A fitted model's guesses for materials that may not exist (not first-principles results):

Calculations on ZrYN2 (space group P63/mmc) with ML-r2SCAN yield an E_f of -1.89 eV per atom.